Estimated by a model fitted to DFT

ML-estimated HSE06 gives a complex of a Mg_Hf substitution and substitutional Si on the Zr sublattice in HfZrO4 (Pc) (an ordered alloy) a neutral binding energy of 1.3 eV. ML-estimated HSE06 gives a Be_Ga substitution paired with substitutional Te on the O sublattice in β-Ga2O3 a reaction energy gain for Be_Ga(-1) + Te_O(0) → Be_Ga–Te_O(-1) of 0.76 eV.